| Crystal | Functional | Remark | Reversible work per unit area to separate the interface into two free surfaces [J/m²] |
|---|---|---|---|
| CoAl(110)/ZrN(001) | ML-r2SCAN+rVV10 | this method failed a lab check | 2.66 |